LiMgInF$_6$ (P321); ML-DFT (r2SCAN); phonon free energy at 600 K: -68 meV atom⁻¹